| formula | symmetry | method | plasma frequency [eV] |
|---|---|---|---|
| V₂Pt₈Ge | Immm | ML-r2SCAN meta-GGA | 2.81 |